Surrogate-model predictions

compound; method; remark; work of separation [J/m²]
Al(001)/TiAl-ended Ti3AlC(111) stack; surrogate r²SCAN+rVV10; this method has passed no lab check, and failed one on pairs that react; 3.27
cubic Ag(100)/hexagonal Ti5Si3(10-10) junction; surrogate r²SCAN+rVV10; -; 2.86